Machine-learning estimates, not calculations

{"formula": "cubic Si (111) on a rhombohedral Bi₂GeTe₄ (0001) substrate", "xc": "estimated r2SCAN+rVV10", "work of separation [J/m²]": 0.92}
{"formula": "hexagonal Ni₃N (0001) on a cubic ScPt₃ (110) substrate", "xc": "estimated r2SCAN+rVV10", "work of separation [J/m²]": 4.15}
{"formula": "β′-NbRu (101) on a bcc Ra (110) substrate", "xc": "estimated r2SCAN+rVV10", "work of separation [J/m²]": 1.71}
{"formula": "tetragonal Sr₂Nb₅O₉ (001) on a TaN (112̄0) [P6̄2m] substrate", "xc": "estimated r2SCAN+rVV10", "work of separation [J/m²]": 2.09}
{"formula": "perovskite SrBiO₃ (101̄) on a rhombohedral RbTmO₂ (101̄4) substrate", "xc": "estimated r2SCAN+rVV10", "work of separation [J/m²]": 0.86}
{"formula": "orthorhombic Hf₃AlN (021) on a cubic YSe (100) substrate", "xc": "estimated r2SCAN+rVV10", "work of separation [J/m²]": 1.71}
{"formula": "delafossite PtCoO₂ (011̄2) on a tetragonal Sn (100) substrate", "xc": "estimated r2SCAN+rVV10", "work of separation [J/m²]": 1.64}
{"formula": "cubic HfO₂ (111) on a cubic Rb₂Te (111) substrate", "xc": "estimated r2SCAN+rVV10", "work of separation [J/m²]": 0.28}
{"formula": "cubic Ir (100) on a tetragonal AgAuF₄ (100) substrate", "xc": "estimated r2SCAN+rVV10", "remark": "this method failed a lab check: work of separation", "work of separation [J/m²]": 2.31}
{"formula": "I4/mmm Y2BiO2(001) on I-42d CuBSe2(101)", "xc": "estimated r2SCAN+rVV10", "remark": "this method failed a lab check: work of separation", "work of separation [J/m²]": 1.93}
{"formula": "CsCl-type YbPd (110) on a L10 MnPt (101) substrate", "xc": "estimated r2SCAN+rVV10", "work of separation [J/m²]": 2.59}
{"formula": "Pa-3 PdAs2(100) on I-42d AgGaSe2(101)", "xc": "estimated r2SCAN+rVV10", "remark": "this method failed a lab check: work of separation", "work of separation [J/m²]": 0.85}
{"formula": "Fm-3m LaTe(100) on Cmcm CsCuO(100)", "xc": "estimated r2SCAN+rVV10", "remark": "this method failed a lab check: work of separation", "work of separation [J/m²]": 0.82}
{"formula": "cubic BaMoO₃ (100) on a γ-AgI (100) substrate", "xc": "estimated r2SCAN+rVV10", "remark": "this method failed a lab check: work of separation", "work of separation [J/m²]": 0.79}
{"formula": "tetragonal Pt₃Ge (101) on a hexagonal Tc (0001) substrate", "xc": "estimated r2SCAN+rVV10", "work of separation [J/m²]": 4.58}
{"formula": "tetragonal Mo₂B (001) on a rhombohedral BaTiO₃ (112̄0) substrate", "xc": "estimated r2SCAN+rVV10", "remark": "this method failed a lab check: work of separation", "work of separation [J/m²]": 1.87}
{"formula": "P-3m1 TiTe2(0001) on Fm-3m HfN(100)", "xc": "estimated r2SCAN+rVV10", "work of separation [J/m²]": 1.5}
{"formula": "rock-salt ThSe (100) on a phase III KNO₃ (112̄0) substrate", "xc": "estimated r2SCAN+rVV10", "remark": "this method failed a lab check: work of separation", "work of separation [J/m²]": 1.09}
{"formula": "tetragonal InGaAs₂ (100) [zincblende (110)] on a cubic CsAu (110) substrate", "xc": "estimated r2SCAN+rVV10", "work of separation [J/m²]": 0.66}
{"formula": "hexagonal FeSn (101̄0) on a cubic Cu₃Au (110) substrate", "xc": "estimated r2SCAN+rVV10", "work of separation [J/m²]": 2.45}
{"formula": "D03 LaMg₃ (110) on an olivine-type BeAl₂O₄ (100) substrate", "xc": "estimated r2SCAN+rVV10", "remark": "this method failed a lab check: work of separation", "work of separation [J/m²]": 2.07}
{"formula": "tetragonal MnGa (001) on a L10 MnPt (001) substrate", "xc": "estimated r2SCAN+rVV10", "work of separation [J/m²]": 4.27}
{"formula": "B2 TbMg (110) on an orthorhombic Ta₃N₅ (001) substrate", "xc": "estimated r2SCAN+rVV10", "remark": "this method failed a lab check: work of separation", "work of separation [J/m²]": 2.75}
{"formula": "tetragonal Mo₂B (001) on a hexagonal MoN (101̄0) substrate", "xc": "estimated r2SCAN+rVV10", "work of separation [J/m²]": 5.05}
{"formula": "tetragonal CrO₂ (110) on a tetragonal Ag₂BaGeS₄ (100) substrate", "xc": "estimated r2SCAN+rVV10", "remark": "this method failed a lab check: work of separation", "work of separation [J/m²]": 0.6}
{"formula": "MAX-phase Ti₂GaN (0001) on an orthorhombic Na₂PtO₂ (011) substrate", "xc": "estimated r2SCAN+rVV10", "remark": "this method failed a lab check: work of separation", "work of separation [J/m²]": 0.89}
{"formula": "Ga (010) on a B-ended HfB₂ (0001) (aluminium diboride type) substrate", "xc": "estimated r2SCAN+rVV10", "remark": "this method has passed no lab check, and failed one on pairs that react", "work of separation [J/m²]": 2.99}
{"formula": "L12 NbIr₃ (111) on a kagome CoSn (0001) substrate", "xc": "estimated r2SCAN+rVV10", "work of separation [J/m²]": 5.2}
{"formula": "tetragonal Ta₅Ge₃ (110) on a monoclinic Nb₂Se (001) substrate", "xc": "estimated r2SCAN+rVV10", "work of separation [J/m²]": 2.51}
{"formula": "tetragonal TaMoN (001) on a cubic Fe (100) substrate", "xc": "estimated r2SCAN+rVV10", "work of separation [J/m²]": 2.46}
{"formula": "Ta (110) on a B-ended MgB₂ (101̄4) (aluminium diboride type) substrate", "xc": "estimated r2SCAN+rVV10", "remark": "this method has passed no lab check, and failed one on pairs that react", "work of separation [J/m²]": 3.42}
{"formula": "tetragonal Ta₂B (001) on a hexagonal YB₂ (112̄0) substrate", "xc": "estimated r2SCAN+rVV10", "work of separation [J/m²]": 3.53}